NbAl₃ on a SiGe(110) substrate
functional: ML-r2SCAN meta-GGA
specific interface energy γi: 1.29 J/m²

CuS₂ on a Ga₂AsSb(110) substrate
functional: ML-r2SCAN meta-GGA
specific interface energy γi: -0.14 J/m²

Ti₃AlC₂ on a Si(001) substrate, with interfacial In
functional: ML-r2SCAN meta-GGA
specific interface energy γi: -0.25 J/m²

ZrOs on a Ga₂AsSb(110) substrate
functional: ML-r2SCAN meta-GGA
specific interface energy γi: 0.51 J/m²

Ni2B on AlP(110)
functional: ML-r2SCAN meta-GGA
specific interface energy γi: 1.21 J/m²

Pt7Cu on CdS(0001)
functional: ML-r2SCAN meta-GGA
specific interface energy γi: 0.85 J/m²

TaRu on a GaN(101̄0) substrate
functional: ML-r2SCAN meta-GGA
specific interface energy γi: 0.94 J/m²

AuAl₂ on an InAlP₂(110) substrate
functional: ML-r2SCAN meta-GGA
specific interface energy γi: 0.88 J/m²

Pb on GaSb(110)
functional: ML-r2SCAN meta-GGA
specific interface energy γi: 0.44 J/m²

Gd on an AlGaN₂(101̄0) substrate
functional: ML-r2SCAN meta-GGA
specific interface energy γi: -2.09 J/m²

MoNi4 on InAlAs2(110)
functional: ML-r2SCAN meta-GGA
specific interface energy γi: 0.79 J/m²

Sr on an InAs(110) substrate
functional: ML-r2SCAN meta-GGA
specific interface energy γi: -2.93 J/m²

RhSi on 6H-SiC(0001)
functional: ML-r2SCAN meta-GGA
specific interface energy γi: 1.74 J/m²

Sn on GaAs(110)
functional: ML-r2SCAN meta-GGA
specific interface energy γi: 0.51 J/m²

Ni₃Sb on an InP(001) substrate
functional: ML-r2SCAN meta-GGA
specific interface energy γi: 0.38 J/m²

CaAu₅ on a 3C-SiC(001) substrate
functional: ML-r2SCAN meta-GGA
specific interface energy γi: 1.02 J/m²

ScB₂ on a Si(111) substrate
functional: ML-r2SCAN meta-GGA
specific interface energy γi: 1.23 J/m²

CaAl₂ on a ZnO(0001) substrate
functional: ML-r2SCAN meta-GGA
specific interface energy γi: -5.20 J/m²

Sc₂Sb on a ZnSe(110) substrate
functional: ML-r2SCAN meta-GGA
specific interface energy γi: -1.07 J/m²

ErGa3 on ZnS(001)
functional: ML-r2SCAN meta-GGA
specific interface energy γi: -0.51 J/m²

TaAl3 on β-Ga2O3(010)
functional: ML-r2SCAN meta-GGA
specific interface energy γi: -1.08 J/m²

TiAl on diamond(110)
functional: ML-r2SCAN meta-GGA
specific interface energy γi: 2.66 J/m²

Ta₃B₄ on a SiGe(001) substrate
functional: ML-r2SCAN meta-GGA
specific interface energy γi: 1.70 J/m²

RuB₂ on an AlSb(001) substrate
functional: ML-r2SCAN meta-GGA
specific interface energy γi: 1.14 J/m²

VP on a GaN(101̄0) substrate
functional: ML-r2SCAN meta-GGA
specific interface energy γi: 1.95 J/m²

Zr₃Cu₄Si₂ on a CdS(0001̄) substrate
functional: ML-r2SCAN meta-GGA
specific interface energy γi: -0.77 J/m²

NiSi2 on 6H-SiC(0001)
functional: ML-r2SCAN meta-GGA
specific interface energy γi: 1.57 J/m²

CaAg on BeTe(110)
functional: ML-r2SCAN meta-GGA
specific interface energy γi: -1.52 J/m²

YC₂ on a ZnTe(001) substrate
functional: ML-r2SCAN meta-GGA
specific interface energy γi: -0.52 J/m²

HfGe on AlP(110)
functional: ML-r2SCAN meta-GGA
specific interface energy γi: 0.71 J/m²

InP₃ on a SiGe(001) substrate
functional: ML-r2SCAN meta-GGA
specific interface energy γi: 0.65 J/m²

Ta₂Ni on a diamond(001) substrate
functional: ML-r2SCAN meta-GGA
specific interface energy γi: 3.51 J/m²